# Values estimated by a neural network for possibly hypothetical materials (not first-principles results)

## ordered Rb0.5Na0.5F in No. 15
ML-DFT-r2SCAN results
bulk modulus: 33.7 GPa

## YAgSb in Imm2
ML-DFT-r2SCAN results
bulk modulus: 75 GPa